Wherever a method is named below, the value is a machine-learned estimate of what it would give, not a calculation or measurement. Some random noise has been added.

Based on ML-r2SCAN, the segregation energy (minimum dopant energy over interface sites minus its energy within the semiconductor) for a single S atom replacing Ge at the interface between Nb and Ge(111) (remark: an idealized interface) is estimated at -3.42 eV.
ML-r2SCAN+rVV10 predicts the film-substrate work of separation (including relaxation, with the impurity remaining on the surface where it is more stable) for the Pt(111)/andalusite-type Al2SiO5(101) stack with 9.3e14 S atoms per square centimetre between the layers (remark: this method failed a lab check: a work of adhesion's change between two substrates) to be 0.52 J/m2.
Result for the nearest-neighbour pair of an interstitial Ag atom and Si substituting for Al in Al2O3 (C2/m), ML-HSE06 level, neutral binding energy (referenced to the two isolated neutral defects, positive if pairing is favoured): 0.0 eV.
ML-r2SCAN | interstitial H at the boundary between SiGe(001) and a film of Sc3Si5 (remark: an idealized interface) | interface segregation energy | -1.04 eV
ML-r2SCAN predicts the best-site segregation energy (interface minus semiconductor interior) for a single Zn interstitial located at the Ge(110)/CaSi (CrB type) boundary (remark: an idealized interface) to be -1.2 eV.
The ML-HSE06 data give the neutral-pair binding energy for an interstitial O atom paired with the Na-on-Ti substitution at nearest-neighbour distance in rutile TiO2 as 0.4 eV.
